Surrogate-model predictions

the I4$_{1}$/amd TbPO$_{4}$(110)/Imm2 SrSi$_{6}$N$_{8}$(100) interface was studied in ML-r2SCAN+rVV10, where its work of separation (WoS) equals 1.65 J/m².

Within ML-r2SCAN+rVV10, the Pm-3m HfIr$_{3}$(100)/Pm-3m HoTl(110) interface is found to have a work of separation (WoS) of 4.14 J/m².

I41md NbP(001) on P63/mmc Zr2InN(0001) was studied in ML-r2SCAN+rVV10, where its work of separation (WoS) equals 4.1 J/m².

Pnma Cr3C2(100) on I41/a SrZnF4(001) was studied in ML-r2SCAN+rVV10 (remark: this method failed a lab check: work of separation), where its work of separation (WoS) equals 1.41 J/m².

the P-3m1 La$_{2}$O$_{2}$S(0001)/Cmc2$_{1}$ Al$_{4}$CO$_{4}$(110) interface was studied in ML-r2SCAN+rVV10, where its work of separation (WoS) equals 1.17 J/m².

Within ML-r2SCAN+rVV10, the P6$_{3}$/mmc Cd(0001)/P-3m1 Hf$_{2}$N$_{2}$S(0001) interface (remark: this method failed a lab check: work of separation) is found to have a work of separation (WoS) of 0.67 J/m².

the Pnma LaGaO$_{3}$(001)/Ia-3 Dy$_{2}$O$_{3}$(110) interface was studied in ML-r2SCAN+rVV10, where its work of separation (WoS) equals 1.78 J/m².

Within ML-r2SCAN+rVV10, the P2$_{1}$/m ZrTe$_{3}$(001)/P3$_{1}$21 BeF$_{2}$(10-11) interface (remark: this method failed a lab check: work of separation) is found to have a work of separation (WoS) of 0.25 J/m².

Within ML-r2SCAN+rVV10, I4/mcm Ta2B(101) on P63/mmc Ti(0001) is found to have a work of separation (WoS) of 4.82 J/m².

Within ML-r2SCAN+rVV10, the Pm-3m ZrRu(110)/Pnma TiB(210) interface is found to have a work of separation (WoS) of 3.91 J/m².

Within ML-r2SCAN+rVV10, the Fm-3m Rh(100)/P4/mmm MnAl(001) interface is found to have a work of separation (WoS) of 6.04 J/m².

Os(0001) on IrSi(011) (MnP structure) was studied in ML-r2SCAN+rVV10 (remark: this method has passed no lab check, and failed one on pairs that react), where its interfacial cleavage energy equals 4.08 J/m².

the interface between In(101) and MgCO$_{3}$(10−14) was studied in ML-r2SCAN+rVV10 (remark: this method failed a lab check: a work of adhesion's change between two substrates), where its interfacial cleavage energy equals 0.33 J/m².

the Fd-3m YPt$_{2}$(111)/I4/mmm Sr$_{2}$TiO$_{4}$(001) interface was studied in ML-r2SCAN+rVV10 (remark: this method failed a lab check: work of separation), where its work of separation (WoS) equals 1.53 J/m².

the I4/mcm Hf$_{2}$Ge(211)/P4/mmm FePt(101) interface was studied in ML-r2SCAN+rVV10, where its work of separation (WoS) equals 3.62 J/m².

Within ML-r2SCAN+rVV10, the interface between TiN(001) and B-terminated TiB$_{2}$(0001) (remark: this method has passed no lab check, and failed one on pairs that react) is found to have an interfacial cleavage energy of 2.77 J/m².

the Im-3m K(111)/Fm-3m DyH$_{2}$(111) interface was studied in ML-r2SCAN+rVV10, where its work of separation (WoS) equals 0.49 J/m².

the Cmcm HfGe$_{2}$(010)/P4/nmm BiOCl(001) interface was studied in ML-r2SCAN+rVV10 (remark: this method failed a lab check: work of separation), where its work of separation (WoS) equals 1.09 J/m².

the I-4 Ni$_{3}$P(100)/Pnma NiSi(111) interface was studied in ML-r2SCAN+rVV10, where its work of separation (WoS) equals 3.66 J/m².

F-43m GaP(111)B on Cmcm AgCuS(001) was studied in ML-r2SCAN+rVV10, where its work of separation (WoS) equals 2.11 J/m².

Within ML-r2SCAN+rVV10, the P6$_{3}$/mmc Mg(10-11)/P6$_{3}$/mmc Tb(10-10) interface is found to have a work of separation (WoS) of 1.76 J/m².

Within ML-r2SCAN+rVV10, Immm V3B4(110) on Im-3m V(100) is found to have a work of separation (WoS) of 5.1 J/m².

Within ML-r2SCAN+rVV10, the F-43m BP(110)/Imma Ca$_{3}$GeO(121) interface is found to have a work of separation (WoS) of 1.18 J/m².

P4/nmm Ta2Se(001) on Fd-3m La2Sn2O7(100) was studied in ML-r2SCAN+rVV10 (remark: this method failed a lab check: work of separation), where its work of separation (WoS) equals 0.46 J/m².

the Fd-3m Ge(100)/Fm-3m K$_{2}$O(111) interface was studied in ML-r2SCAN+rVV10, where its work of separation (WoS) equals 0.52 J/m².

the Im-3m Li(110)/P6$_{3}$/mmc MoSe$_{2}$(0001) interface was studied in ML-r2SCAN+rVV10 (remark: this method failed a lab check: work of separation), where its work of separation (WoS) equals 1.07 J/m².

Within ML-r2SCAN+rVV10, the Pm-3m BaSnO$_{3}$(110)/Fm-3m Rb$_{2}$PbCl$_{6}$(110) interface is found to have a work of separation (WoS) of 0.77 J/m².

Within ML-r2SCAN+rVV10, Fm-3m RbI(100) on R-3m LaCuO2(01-12) is found to have a work of separation (WoS) of 0.37 J/m².

the P6/mmm LaGa$_{2}$(10-11)/I4/mmm Pt$_{2}$Si(101) interface was studied in ML-r2SCAN+rVV10, where its work of separation (WoS) equals 2.51 J/m².

Within ML-r2SCAN+rVV10, the Pnma PtGe(001)/Pnnm CaCl$_{2}$(010) interface (remark: this method failed a lab check: work of separation) is found to have a work of separation (WoS) of 0.34 J/m².

the P6$_{2}$22 TaGe$_{2}$(10-11)/P2$_{1}$ HfZrO$_{4}$(001) [ferroelectric hafnia (100)] interface was studied in ML-r2SCAN+rVV10 (remark: this method failed a lab check: work of separation), where its work of separation (WoS) equals 1.26 J/m².

the P-3m1 Sc$_{2}$C(0001)/P6$_{3}$/mmc Na$_{3}$P(10-10) interface was studied in ML-r2SCAN+rVV10 (remark: this method failed a lab check: work of separation), where its work of separation (WoS) equals 1.1 J/m².